Surrogate-model predictions

At the ML-HSE06 level, a nearest-neighbor B_Hf–Mo_Hf pair in m-hafnium(IV) oxide shows a pairing energy (energy released on pairing) for (B_Hf–Mo_Hf)′′′ from B_Hf′′ + Mo_Hf′ of 0.07 eV.
According to ML-estimated HSE06, interstitial F next to interstitial Mn in diamond cubic Si (space group Fd-3m) has a pairing energy (energy released on pairing) for Fermi level at the conduction band minimum of 1.12 eV.
According to ML-estimated HSE06, Al on Ga's site next to Ni on Ga's site in wurtzite GaN (space group P63mc) has a pairing energy (energy released on pairing) for neutral pair from neutral constituents of -0.02 eV.
At the ML-HSE06 level, a nearest-neighbor Si_C–V_C pair in 4H-carborundum shows a pairing energy (energy released on pairing) for neutral pair from neutral constituents of 1.21 eV.
At the ML-predicted HSE06 level, a nearest-neighbor P_O–Li_i pair in monoclinic gallium sesquioxide shows a pairing energy (energy released on pairing) for (P_O–Li_i)•••• from P_O••• + Li_i• of -0.73 eV.
According to ML-estimated HSE06, a nearest-neighbor W_Zr–V_Hf pair in hafnium zirconate (space group Pc) (ordered mixed crystal) has a pairing energy (energy released on pairing) for (W_Zr–V_Hf)′′′′′′′ from W_Zr′′′ + V_Hf′′′′ of -1.16 eV.
At the ML-estimated HSE06 level, a nearest-neighbor Hf_Zr–Zr_i pair in monoclinic zirconium(IV) oxide shows a pairing energy (energy released on pairing) for (Hf_Zr–Zr_i)•• from Hf_Zr× + Zr_i•• of 0.13 eV.
According to estimated HSE06, a nearest-neighbor Cu_i–H_i pair in alpha-aluminum(III) oxide (space group R-3c) has a pairing energy (energy released on pairing) for Fermi level at the valence band maximum of -0.96 eV.
According to surrogate HSE06, interstitial C next to interstitial S in zinc-blende ZnS (space group F-43m) has a pairing energy (energy released on pairing) for (C_i–S_i)′ from C_i′ + S_i× of 1.19 eV.
According to ML-estimated HSE06, a nearest-neighbor Cd_Si–F_i pair in alpha-quartz silicon(IV) oxide (space group P3221) has a pairing energy (energy released on pairing) for neutral pair from neutral constituents of 1.42 eV.
According to surrogate HSE06, Fe on Al's site next to a vacancy of N in wurtzite AlN (space group P63mc) has a pairing energy (energy released on pairing) for (Fe_Al–V_N)••• from Fe_Al× + V_N••• of 0.33 eV.
According to ML-predicted HSE06, a nearest-neighbor Be_In–Mo_In pair in CuAu-type As2GaIn (ordered mixed crystal) has a pairing energy (energy released on pairing) for neutral pair from neutral constituents of 0.78 eV.
At the estimated HSE06 level, a nearest-neighbor P_Ge–Te_Ge pair in diamond-cubic germanium shows a pairing energy (energy released on pairing) for Fermi level at the valence band maximum of -1.01 eV.
At the estimated HSE06 level, a nearest-neighbor Be_B–Ni_B pair in boron nitride (space group F-43m) shows a pairing energy (energy released on pairing) for (Be_B–Ni_B)′ from Be_B′ + Ni_B× of 0.09 eV.
According to ML-HSE06, a nearest-neighbor F_i–Li_i pair in cubic yttrium sesquioxide has a pairing energy (energy released on pairing) for (F_i–Li_i)′ from F_i′ + Li_i× of 0.23 eV.